Values estimated by a neural network for possibly hypothetical materials (not first-principles results):

With ML-r²SCAN, we obtain for an amorphous SiO2/HfO2 stack with an oxide layer whose cations are 75% promethium and 25% lithium (remark: a learned potential made the glass; this method failed a lab check; the HfO2 is largely crystalline) a threshold voltage shift of -0.675 V.

With ML-r²SCAN, we obtain for amorphous SiO2/HfO2 with an oxide layer of 75% W and 25% Li (remark: a learned potential made the glass; this method failed a lab check; the HfO2 is largely crystalline) a threshold voltage shift of -0.494 V.